This document contains no calculations or measurements, only machine-learned estimates of what each named method would give. Some random noise has been added.

In this work, the dopant segregation energy (best interface site relative to the semiconductor interior, negative if the interface is preferred) for the Bi_Si substitutional defect at the interface that Si (110) forms with Ni3Ge (remark: an idealized interface) at the surrogate r²SCAN level is -1.3 eV.
Entry for bismuth occupying one Si site located at the Si (110)/PdSi boundary (remark: an idealized interface): surrogate r²SCAN segregation energy (energy change on moving the dopant from inside the semiconductor to its most stable interface site) = -1.5 eV.
For reference, the surrogate r²SCAN interfacial dopant segregation energy for the Ca5Ge3/Si (001) heterointerface hosting the platinum interstitial (remark: an idealized interface) is -1.92 eV.
[surrogate r²SCAN] The dopant segregation energy for one zirconium atom in an interstitial position sitting between the amorphous Y0.8Al0.2O1.5 film and the Si (001) surface (remark: an idealized interface; a learned potential made the glass) is -2.4 eV.
Applied to one phosphorus atom in place of a host Si atom at the interface that Si3Ge (001) forms with amorphous Al2O3 (remark: an idealized interface; a learned potential made the glass), surrogate r²SCAN gives the bulk-to-interface segregation energy as -0.81 eV.
For the interface segregation energy of the tungsten interstitial at the interface between V3Si and Si (110) (remark: an idealized interface), surrogate r²SCAN yields -2.5 eV.
Next is a single silver interstitial at the interface of Si (110) with an overlayer of BaGe6 (remark: an idealized interface), where surrogate r²SCAN puts the segregation energy per dopant atom at about -2.58 eV.
For the interface segregation energy (referenced to the dopant inside the semiconductor, negative if the best interface site attracts it) for a single silicon atom replacing Ge placed at the Tl (hcp)-on-Ge (001) interface (remark: an idealized interface), the surrogate r²SCAN value is 0.2 eV.
Our surrogate r²SCAN estimate of the interface segregation energy (lowest-energy interface site minus semiconductor bulk site) for an interstitial vanadium atom at the interface of Ir2Si (Co2Si type) on Si (110) (remark: an idealized interface) is -2.23 eV.
The value we adopt for the surrogate r²SCAN segregation energy (dopant energy at the best interface site minus that inside the semiconductor) of an interface between Y5Ge3 and Si (111) containing carbon at a site normally held by Si (remark: an idealized interface) is -2.12 eV.
If surrogate r²SCAN is used for the amorphous Al0.6Ti0.4O1.7/Si (001) interface with interstitial carbon (remark: an idealized interface; a learned potential made the glass), the resulting segregation energy per atom (most stable interface position minus a position inside the semiconductor) is -1.35 eV.
Next is the boron-on-Si substitution where CuS2 meets Si (001) (remark: an idealized interface), where surrogate r²SCAN puts the energy of segregation (dopant at the optimal interface site minus dopant in the semiconductor) at -0.9 eV.
The predicted bulk-to-interface transfer energy (dopant energy at the best interface site minus that in the semiconductor) for antimony at a site normally held by Si in the interfacial region of WC/Si (111) (remark: an idealized interface), using surrogate r²SCAN, is about -0.7 eV.
If surrogate r²SCAN is used for silicon on a host lattice site at the plane of contact between Lu5Si3 and Ge (001) (remark: an idealized interface), the resulting interfacial segregation energy (energy at the preferred interface site, taking the semiconductor interior as zero) is -0.11 eV.
The surrogate r²SCAN prediction for the solute segregation energy (energy with the dopant at its preferred interface site less that with it in the semiconductor) of the P_Si substitutional defect at the boundary between SiGe (110) and a film of Ti (remark: an idealized interface) is about -1.50 eV.
With surrogate r²SCAN, the interface segregation energy (lowest-energy interface site minus semiconductor bulk site) for indium substituting for Si at the interface of Si (110) with an overlayer of Zr5Ge3 (remark: an idealized interface) is about -1.12 eV.
Result for the tin-on-Si substitution at the boundary between Si (111) and a film of PdCu3 (remark: an idealized interface), surrogate r²SCAN level, segregation energy (negative when the best interface site is more stable than a site inside the semiconductor): -0.6 eV.
For substitutional phosphorus at the buried interface of WGe2-covered Si (110) (remark: an idealized interface), the surrogate r²SCAN segregation energy (final minus initial energy as the dopant leaves the semiconductor interior for the best interface site) is about -0.7 eV.
